Output of a DFT surrogate for real and hypothetical materials (not simulated directly)

Calculations on AlCr2GaTeSe10 [P21] with ML-r²SCAN and r²SCAN+rVV10 yield an εs of 12.3.